Fm-3m KF(100)/Fd-3m Si(100) stack, coincidence cell 2; ML-r2SCAN+rVV10 with HSE06 band edges; ΔEv (KF relative to Si): -5.13 eV